Approximate values from a learned model.

When a missing germanium atom (VGe) in LiGaGe [F-43m, no. 216] (in the growth that favours it most) is calculated with ML-r2SCAN with HSE06 band edges (remark: further charges may be stable), the defect formation energy at mid-gap is 2.17 eV.